Throughout this document, values are a machine-learned model's estimates of what the named functional would produce, not calculations or measurements. Some random noise has been added.

Note that the ML-estimated DFT-r2SCAN segregation energy (energy change on moving the dopant from inside the semiconductor to its most stable interface site) for the ZrGe<sub>2</sub> (C49)/Si (001) heterointerface hosting a substitutional zinc atom (remark: an idealized interface) is -1.6 eV.
Turning to one magnesium atom in place of a host Si atom at the plane of contact between NiGe (MnP type) and Si (110) (remark: an idealized interface), the ML-estimated DFT-r2SCAN best-site segregation energy amounts to -2.82 eV.
For one fluorine atom in an interstitial position where Ti<sub>5</sub>Si<sub>3</sub> meets Ge (110) (remark: an idealized interface), the ML-estimated DFT-r2SCAN interfacial dopant segregation energy is about -2.0 eV.
The value we adopt for the ML-estimated DFT-r2SCAN dopant segregation energy (positive if the dopant prefers the semiconductor interior to every interface site) of the Cr_i defect at the interface between Tl and Ge (001) (remark: an idealized interface) is -1.03 eV.
The entry for a substitutional indium atom in the interfacial region of Pd<sub>2</sub>Ge/SiGe (001) (remark: an idealized interface) records the ML-estimated DFT-r2SCAN segregation energy (final minus initial energy as the dopant leaves the semiconductor interior for the best interface site) as -1.3 eV.
Our ML-estimated DFT-r2SCAN estimate of the energy of segregation (dopant at the optimal interface site minus dopant in the semiconductor) for Rh<sub>2</sub>Si on Si (111) with one iron atom in an interstitial position at the interface (remark: an idealized interface) is about -2.3 eV.
In the case of the cobalt interstitial in the interfacial region of Cr<sub>3</sub>Si/Si (001) (remark: an idealized interface), the energy of segregation (dopant at the optimal interface site minus dopant in the semiconductor) from ML-estimated DFT-r2SCAN is -3.00 eV.
Q: What is the ML-estimated DFT-r2SCAN interfacial segregation energy for the Al_Si substitutional defect at the Hf<sub>2</sub>Ni/Si (001) interface (remark: an idealized interface)? A: -1.48 eV.
ML-estimated DFT-r2SCAN segregation energy (final minus initial energy as the dopant leaves the semiconductor interior for the best interface site) for an interface between Rh<sub>2</sub>Sn and Si (111) containing the arsenic-on-Si substitution (remark: an idealized interface): -0.6 eV.
